Predictions of a model fitted to DFT for materials that may not exist

ML-r2SCAN+rVV10 run on Cs3PbCd2Cl9 (P-3m1), at 300 K finished: κL (isotopically pure) = 0.63 W/m·K